Output of a DFT surrogate for materials that may not exist.

Ca₃GeSe₂S₂ (#166), (112̄3) surface plane | ML-r²SCAN+rVV10 | E_surf 0.56 J m-2
Y₂MgSnO₆ (#14) | ML-r²SCAN+U | effective hole mass 3.01 m0
GdAgGe (#194) | ML-r2SCAN | intraband plasma frequency 1.83 eV
NdVAsO (#129), (101) surface plane | ML-r2SCAN | work function Φ 3.60 eV
Ca₂Pt₄Zn₅ (#69) | ML-r2SCAN | formation energy -0.69 eV/atom
a-GeTeSe (atomic ratio Ge:Te:Se = 18:61:21) | ML-r²SCAN+rVV10 (remark: a learned potential made the glass) | energy of formation ΔEf 0.01 eV/atom
In₂WO₆ (#136) | ML-r2SCAN | average LTC at 300 K excluding isotope scattering, from r2SCAN Boltzmann transport calculations 12.0 W m⁻¹ K⁻¹
CuNiCr₄Se₈ (#216) | ML-r²SCAN, quasi-harmonic to first order | r²SCAN orientation-averaged coefficient of linear thermal expansion at 300 K 9.8 ×10⁻⁶ K⁻¹
a-SiO₂–Rh₃Ru interface | ML-r2SCAN (remark: a learned potential made the glass) | unrelaxed Wad 0.65 J m-2
Sr₆Mg₂Cu₈Ag (#176) | ML-r2SCAN | bulk elastic modulus 35.9 GPa
CoGeTeH₁₂N₁₁O₅ (#8) | ML-r²SCAN+rVV10 | effective hole mass 8.5 m0
Ti2Zn3Cu6AsS12 (P-6m2) | ML-r2SCAN | formation energy -0.68 eV/atom
a-SiO₂/(Lu,Pr)Ox/a-HfO₂ (Lu:Pr = 75:25 in the interlayer) | ML-r2SCAN (remark: a learned potential made the glass; this method failed a lab check; the HfO2 is largely crystalline) | Vth change -0.337 V
a-HfO₂–NbPt interface, with 4.5 interfacial O atoms per nm² | ML-r2SCAN (remark: a learned potential made the glass) | unrelaxed Wad 3.64 J m-2
P₄Se₅ (#4) | ML-r²SCAN+rVV10 | effective hole mass 1.71 m0
Zr₄W₃Re₅ (#166) | ML-r2SCAN (remark: without LO-TO splitting) | highest Γ-point phonon frequency 299 cm^-1
LiCa2PF2 (I41md) | ML-r²SCAN+rVV10 | shear elastic modulus 41.8 GPa
Ge₄Se₉ (#29), I atom occupying a Se lattice site, in the growth that favours it most | ML-r²SCAN+rVV10 with HSE06 band edges (remark: further charges may be stable) | formation energy with the Fermi level at midgap 1.85 eV
TiNbN₂ (#166), (101̄4) surface plane | ML-RPBE | Ead of O using RPBE -0.71 eV
interface of In₀.₆₂₅Al₀.₁₈₇₅Ga₀.₁₈₇₅P with InAlAs (In fraction 0.3125) (substrate: AlAs(001)) | ML-HSE06+SOC (remark: this method failed a lab check) | CBM of the second layer relative to the first layer 0.06 eV
Sr2ScZr4Si3 (P-4m2) | ML-r2SCAN | shear elastic modulus 39.7 GPa
La₄YAlAsPd₆ (#123) | ML-r2SCAN | predicted band-gap energy 0.00 eV
BaSnAs2 (I-42d) | ML-r²SCAN+rVV10 | average LTC at 300 K excluding isotope scattering, from r2SCAN Boltzmann transport calculations 0.71 W m⁻¹ K⁻¹
K4Mg3Cd13O18 (P3m1) | ML-r²SCAN and HSE06 | low-frequency dielectric constant 10.5
monolayer SnS on Fe(110) | ML-r²SCAN+rVV10 with HSE06 band edges (remark: this method failed a lab check) | n-type SBH 0.95 eV
WOS (R3m), S and O on each other's sites, charge: 0 | ML-r²SCAN+rVV10 | close anti-site pair energy 0.78 eV
a-GeSiTe (atomic ratio Ge:Si:Te = 28:4:68) | ML-r²SCAN+D3 (remark: a learned potential made the glass) | predicted bandgap energy with band tails omitted 0.95 eV
amorphous Hf86Y10Fe4 oxide | ML-r²SCAN with HSE06's shift (remark: a learned potential made the glass; this method failed a lab check) | predicted optical band gap (Tauc) 5.00 eV
LiCrSi₂Te₃ (#81) | ML-r2SCAN | r2SCAN electronic dielectric constant 11.2
Ba3PdIn2 (Pnma), (001) surface | ML-r2SCAN | E_surf 0.43 J m-2
Rh dissolved in Co (hcp) at 700 K | ML-r2SCAN | Gibbs free energy of grain boundary segregation -0.18 eV
Ba₂GeTe₂Se₂ (#11), N atom occupying a Te lattice site, in the growth that favours it most | ML-r²SCAN+rVV10 with HSE06 band edges (remark: further charges may be stable) | formation energy with the Fermi level at midgap 3.44 eV